Learned estimates of DFT results for materials that may not exist:

## orthorhombic MgPd2Ga5 in Immm
ML-DFT-r2SCAN results
states at Fermi level with spin-orbit coupling: 0.306 per eV per atom

## monoclinic Ti2PdPt6 in C2/m
ML-DFT-r2SCAN results
states at Fermi level with spin-orbit coupling: 0.643 per eV per atom

## Sr2Cu3Sn5 in Ibam
ML-DFT-r2SCAN results
states at Fermi level with spin-orbit coupling: 0.293 per eV per atom

## monoclinic CrNbTe4 in C2/m
ML-r2SCAN+rVV10 results
states at Fermi level with spin-orbit coupling: 0.243 per eV per atom

## hexagonal Ca7Mg2Zn12Pd7 in P-62m
ML-DFT-r2SCAN results
states at Fermi level with spin-orbit coupling: 0.433 per eV per atom

## tetragonal Pt9AlSb2 in P4/mmm
ML-DFT-r2SCAN results
states at Fermi level with spin-orbit coupling: 0.457 per eV per atom

## ScAuCuAl in F-43m
ML-DFT-r2SCAN results
states at Fermi level with spin-orbit coupling: 0.350 per eV per atom

## rhombohedral Ag2Pt3Sn in R-3m
ML-DFT-r2SCAN results
states at Fermi level with spin-orbit coupling: 0.351 per eV per atom